Crystal	Space group	Theory	Result
orthorhombic intermetallic BaHf<sub>6</sub>Mg<sub>6</sub>	Immm, no. 71	ML-r²SCAN	rms band velocity at the Fermi level 2.71 ×10⁵ m/s
In6Sn7	R-3m	ML-r²SCAN	imaginary part of the dielectric constant due to interband transitions at 1.5 eV 38.0